Ca₄Te₃Se (P2/c, No. 13)
functional: ML-DFT-HSE06
estimated band gap: 2.35 eV

ZnP₂N₄ (101̄1) surface (R3̄, No. 148), from the bulk band edges
functional: ML-DFT-r2SCAN
valence band maximum below the vacuum level: 6.76 eV

SrI₄ (213̄0) surface (P6₃/m, No. 176)
functional: ML-r²SCAN+rVV10
valence band maximum below the vacuum level: 6.34 eV

pyrite-type zinc peroxide
functional: ML-DFT-r2SCAN
static k value: 10.1

interface of Sr₀.₅Ba₀.₅TiO₃ with KSb₀.₅Nb₀.₅O₃, strained to SrHfO₃ (001)
functional: an ML model of a dielectric-dependent hybrid + SOC
remark: this method failed a lab check
valence band discontinuity ΔEv (positive if higher in the first layer): 0.55 eV

Ag₈Cu₁₃ (120) surface (Pmn2₁, No. 31)
functional: ML-DFT-r2SCAN
Ead of S using r²SCAN: -1.54 eV

SiGe(110) (F4̄3m)/AgGaS₂(101) (I4̄2d) heterojunction
functional: ML-r²SCAN+rVV10 with HSE06 band edges
valence band discontinuity ΔEv (positive if higher in the film): 1.30 eV

Cu₃Au(111)/V-terminated VB₂(0001) interface
functional: ML-r²SCAN+rVV10
remark: this method failed a lab check
work of separation W_sep: 4.12 J/m^2